## fcc Cu(111) surface
ML-r2SCAN results
adsorption energy of F by r2SCAN: -0.4 eV

## BiInO<sub>4</sub>(101) surface in P2/c, no. 13
an ML model of the study of adsorption in HSE06 (starting from r2SCAN's structures) results
adsorption energy of H by HSE06: -2.6 eV

## ZrCuAsP(11-20) surface in R3m, no. 160
ML-RPBE results
adsorption energy of H by RPBE: -0.2 eV

## Sc<sub>3</sub>Pd<sub>2</sub>Au<sub>3</sub>(110) surface in P4/mmm, no. 123
ML-RPBE results
adsorption energy of CO by RPBE: -1.0 eV

## Ti<sub>2</sub>Au(111) surface in I4/mmm, no. 139
ML-r2SCAN results
adsorption energy of Cl by r2SCAN: -2.8 eV

## BaAlO(BO3) in P-6, (21-31) surface
an ML model of the study of adsorption in HSE06 (starting from r2SCAN's structures) results
adsorption energy of H2O by HSE06: -1.1 eV

## Ni<sub>2</sub>HfSi(112) surface in Cmcm, no. 63
ML-RPBE results
adsorption energy of CO by RPBE: -1.6 eV

## Sr4YSe5 in I4/m, (001) surface
ML-RPBE results
adsorption energy of S by RPBE: -1.3 eV

## SrCr<sub>3</sub>Si(001) surface in Pmmn, no. 59
an ML model of the study of adsorption in HSE06+D4 (starting from r2SCAN's structures) results
adsorption energy of H by HSE06+D4: -0.7 eV

## Ca2PdSi3 in P6/mmm, (10-10) surface
ML-BEEF-vdW, on RPBE's structures results
adsorption energy of H by BEEF-vdW: -0.5 eV

## CuRuSb<sub>6</sub>(131) surface in C2/m, no. 12
ML-RPBE results
adsorption energy of H by RPBE: -0.1 eV

## HgAlAsS(11-20) surface in R3m, no. 160
an ML model of the study of adsorption in HSE06+D4 (starting from r2SCAN's structures) results
adsorption energy of CO by HSE06+D4: -0.6 eV

## Ti2C in I41/amd, (112) surface
ML-RPBE results
adsorption energy of CO by RPBE: -3.4 eV

## Ba<sub>4</sub>AuIn<sub>3</sub>(01-12) surface in P-3, no. 147
ML-RPBE results
adsorption energy of OH by RPBE: -1.6 eV

## Y<sub>2</sub>Ru<sub>3</sub>Mg(0001) surface in R-3m, no. 166
an ML model of the study of adsorption in HSE06+D4 (starting from r2SCAN's structures) results
adsorption energy of CO by HSE06+D4: -3.0 eV

## ZrC2 in P6/mmm, (10-10) surface
ML-RPBE results
adsorption energy of H by RPBE: -0.5 eV